Approximate values: calculated results with some random noise added.

Next is the (In_Ga–Sn_Ga) defect complex in wurtzite GaN (P63mc), where approximate r2SCAN puts the E(d = 4.5 Å) − E(nearest pair) for q = +1 (lowest found) at about 0.0 eV.
For reference, the approximate r2SCAN E(d = 3.85 Å) − E(nearest pair) for q = -1 (lowest found) for the (Mg_Zn–N_O) defect complex in InGaZnO4 (P2/m, modeled as an ordered alloy) is about 0.04 eV.
The approximate r2SCAN number for the E(d = 3.64 Å) − E(nearest pair) for q = -2 (lowest found) of the (N_O–Zn_Ga) defect complex in monoclinic Ga2O3 is about -0.19 eV.
For the (Ag_Zn–Cl_S) defect complex in sphalerite (ZnS), approximate r2SCAN gives the E(d = 4.47 Å) − E(nearest pair) for q = 0 (lowest found) as 0.48 eV.
Applied to the (F_O–Y_Zr) defect complex in monoclinic ZrO2, approximate r2SCAN gives the E(d = 4.91 Å) − E(nearest pair) for q = 0 (lowest found) as about 0.46 eV.
Method: approximate r2SCAN; property: E(d = 4.77 Å) − E(nearest pair) for q = 0 (lowest found); structure: the (F_O–Y_Hf) defect complex in m-HfO2; value: about 0.50 eV.
In approximate r2SCAN, the E(d = 4.08 Å) − E(nearest pair) for q = 0 (lowest found) associated with the (Al_Ge–F_O) defect complex in alpha-quartz GeO2 is about 0.82 eV.
The table lists the approximate r2SCAN E(d = 4.54 Å) − E(nearest pair) for q = 0 (lowest found) for F on N's site next to Li on Ga's site in wurtzite GaN (P63mc) as 1.79 eV.
The table lists the approximate r2SCAN E(d = 3.89 Å) − E(nearest pair) for q = +1 (lowest found) for the (C_N–V_O) defect complex in sinoite (Si2N2O) as about 1.83 eV.
For the E(d = 4.19 Å) − E(nearest pair) for q = +2 (lowest found) for the (F_O–F_O) defect complex in zircon-type HfSiO4, the approximate r2SCAN value is 0.1 eV.
For the E(d = 4.49 Å) − E(nearest pair) for q = -1 (lowest found) of the (N_O–Sn_Hf) defect complex in monoclinic HfO2 (P21/c), approximate r2SCAN yields 0.28 eV.
For the E(d = 4.31 Å) − E(nearest pair) for q = 0 (lowest found) for the (N_O–Si_In) defect complex in c-In2O3, the approximate r2SCAN value is about 0.36 eV.
Checked the approximate r2SCAN E(d = 4.56 Å) − E(nearest pair) for q = -2 (lowest found) for Al on Zr's site next to Y on Zr's site in monoclinic ZrO2 (P21/c) and got about 0.2 eV.
The approximate r2SCAN result for the E(d = 3.98 Å) − E(nearest pair) for q = 0 (lowest found) of O on S's site next to W on Mo's site in 2H-MoS2 (P63/mmc) is about 0.1 eV.
Checked the approximate r2SCAN E(d = 4.5 Å) − E(nearest pair) for q = 0 (lowest found) for the (F_O–Y_Zr) defect complex in HfZrO4 (Pc, modeled as an ordered alloy) and got 0.24 eV.
Q: What is the approximate r2SCAN E(d = 3.85 Å) − E(nearest pair) for q = +3 (lowest found) for Bi on Si's site next to Te on Si's site in diamond cubic Si (Fd-3m)? A: -0.33 eV.
[approximate r2SCAN] The E(d = 4.8 Å) − E(nearest pair) for q = +3 (lowest found) for the (Zr_Sc–V_O) defect complex in C-type Sc2O3 is about -0.41 eV.
Checked the approximate r2SCAN E(d = 3.88 Å) − E(nearest pair) for q = -2 (lowest found) for La on Zr's site next to N on O's site in monoclinic ZrO2 (P21/c) and got -0.24 eV.
